Machine-learning estimates, not calculations

compound, functional, remark, work of separation [J/m²]
Fm-3m Cu(100) on C2/m Zn2V2O7(110), ML-r²SCAN+rVV10, this method failed a lab check: work of separation, 1.15
TiAl3(112) (I4/mmm) on a Ta3N5(001) (Cmcm) substrate, ML-r²SCAN+rVV10, this method failed a lab check: work of separation, 2.13
Ti3O(10-11) (P-31c) on a Li(110) (Im-3m) substrate, ML-r²SCAN+rVV10, -, 1.73
NbB(010) (Cmcm) on a PtCoO2(11-20) (R-3m) substrate, ML-r²SCAN+rVV10, -, 4.15